A machine-learned model estimated all of the following values to approximate the stated functional; they are not calculations or measurements. Some random noise has been added.

The entry for Al_{Zr}-Feᵢ in HZO (Pc, #7, an ordered alloy) records the ML-HSE06 association energy for neutral defects (positive if bound) as 5.39 eV.
Note that the ML-r²SCAN segregation energy for the Nb interstitial sitting between the erbium monosilicide film and the germanium (001) surface (remark: an idealized interface) is -1.87 eV.
The short answer is that the ML-r²SCAN relaxed separation energy per unit area for the molybdenum (110)/Fe2P-structured palladium silicide (10-11) interface with 4.7 H atoms per square nanometre (remark: not checked against measurements) is about 2.42 J m-2.
[ML-HSE06] The association energy (isolated defects minus complex) for neutral defects for a tellurium dopant on a fluorine site neighboring zinc at an interstitial site in calcium difluoride (Fm-3m) is 5.3 eV.
For the Mg_Si–Pt_i complex in elemental silicon (Si), we find the ML-HSE06 binding energy (positive if they attract) (between neutral defects) to be about 2.98 eV.
In this work, the Eb for neutral defects (positive = bound) for the Hf-Zr pair (Hf_Ge–Zr_i) in zinc-blende Si0.5Ge0.5 (ordered arrangement of the alloy atoms) at the ML-HSE06 level is 1.48 eV.
